Surrogate-model predictions

Compound	Functional	Remark	Work of separation [J m⁻²]
Im-3m Na(110) on P21/m Nb2Se3(10-1)	surrogate r²SCAN+rVV10	-	1.16
Fm-3m Ag(100) on Pnma SnS(100)	surrogate r²SCAN+rVV10	this method failed a lab check: work of separation	0.88
Fm-3m Ni(111) on Pnma Cr3C2(001)	surrogate r²SCAN+rVV10	-	4.62
P63/mmc Pt2B(0001) on R-3m KErS2(0001)	surrogate r²SCAN+rVV10	this method failed a lab check: work of separation	0.48
Pm-3m MgAg(100) on Pm-3m BaSnO3(100)	surrogate r²SCAN+rVV10	this method failed a lab check: work of separation	2.49
Mo2C(101) covered by Fe(110)	surrogate r²SCAN+rVV10	this method has passed no lab check, and failed one on pairs that react	4.35
P4/mbm Hf3Ge2(111) on P4/nmm NdOCl(001)	surrogate r²SCAN+rVV10	this method failed a lab check: work of separation	0.74
TiC(110) covered by TiN(001)	surrogate r²SCAN+rVV10	this method has passed no lab check, and failed one on pairs that react	3.14
P213 RhSi(110) on P31c Si3N4(10-10)	surrogate r²SCAN+rVV10	this method failed a lab check: work of separation	1.96
P6222 NbSi2(10-11) on Fm-3m Co(100)	surrogate r²SCAN+rVV10	-	4.84
I4/m Nb5Te4(110) on Pm-3m HfIr3(100)	surrogate r²SCAN+rVV10	-	2.74
Pm-3m ThTe(111) on P63/mmc Ti(10-11)	surrogate r²SCAN+rVV10	-	2.56